Estimates, from a fitted model

# ML-estimated bulk modulus [GPa]; ML-estimated point of fusion [kelvins]; ML-estimated atomic volume Ω [Å³]
Yb0.55Zr0.45Ga2 | 86 1434 19.03
Mn0.96Ba0.04As0.968 | 37.7 1257 17.88
GeNbSe (space group P4/nmm, no. 129) | 100 1661 18.10
HTlO2 | 90 977 11.61
Co4Ge2O7(OH)2 | 95 1358 10.98
Au0.21Pd0.79 | 189 1609 15.19
copper(III) oxide (Cu2O3) | 123 1118 10.03
Cd2C2N2O | 30.6 796 16.36
Ba3MoNb0.95Ta0.05O8.5 | 69 1737 15.26
Ti0.16V0.84 | 146 1807 14.36
Ca4W2O | 66 1406 23.5
GaCu2BO5 | 97 1445 10.57
Ru3IrO7.95Se0.05 | 282 1701 10.52
SrSn3 | 40.4 940 28.2
CsAlTe2 | 13.0 1067 40.1
Ba1.92Sr0.08Br2O | 31.9 1263 30.7